Estimated by a model fitted to DFT

ML-estimated HSE06 gives the C-on-O substitution in the first coordination shell of a single Li interstitial in polar orthorhombic HfO2 a complex binding energy, C_O(-2) + Li_i(-1) → C_O–Li_i(-3) of 0.23 eV.
surrogate HSE06 predicts that the +1 state of the Lu_Si-V_Si pair in 3C-SiC has a long-range migration barrier of 6.73 eV.